Estimates, from a fitted model

For each compound: ML-estimated transverse sound velocity [km·s⁻¹]; ML-estimated volume modulus [GPa]; ML-estimated mean atomic volume [Å³]
InSnTe3, 1.46 29.2 32.9
Eu2Zn3Au9P7, 1.67 96 18.65
LuCr0.87Co0.13Sb, 2.20 82 21.0
Pd3Ge5 (No. 14), 2.19 123 16.85
Sr(HO)2, 2.54 31.8 11.96
ZrGaTe2, 2.07 44.5 26.1
CeRbCuS3, 2.10 36.4 25.2
Ce3Tl3Cd, 1.61 51 28.9